The following values are all machine-learning estimates of the named functional's results, rather than calculations or measurements. Some random noise has been added.

The work of separation after relaxation obtained with ML-predicted DFT-r2SCAN for TiN(001) in contact with N-terminated tungsten carbide-type TaN(10-12) across an interface containing sulfur at 2.3 atoms per nm² (remark: not checked against measurements) is 0.7 J m⁻².
The ML-predicted DFT-HSE06 number for the E_bind (neutral pair from neutral constituents, energy cost of separating the pair) of the Bi-O pair (Bi_P–Oᵢ) in zinc-blende InP (F4̄3m) is -0.3 eV.
In the case of the Rh(001)/Sc2O3(110) interface after the addition of chlorine at a coverage of 0.33 ML (remark: not checked against measurements), the interfacial work of separation (both surfaces relaxed, impurity retained by the one that binds it more strongly) from ML-predicted DFT-r2SCAN is 0.2 J m⁻².
In the ML-predicted DFT-HSE06 description of Mo on Si's site next to interstitial Cl in Si2N2O (Cmc21), the binding energy (neutral defects, positive means attraction) is 2.92 eV.
In ML-predicted DFT-HSE06, the binding energy E_b (isolated defects minus complex) for neutral defects associated with Be on Ca's site next to P on Ca's site in CaF2 (Fm-3m) is 1.2 eV.
Q: What is the ML-predicted DFT-HSE06 binding energy (positive if they attract) (between neutral defects) for a Pd–Pd defect pair (Pd_Si–Pd_i) in hafnon (HfSiO4)? A: 6.20 eV.
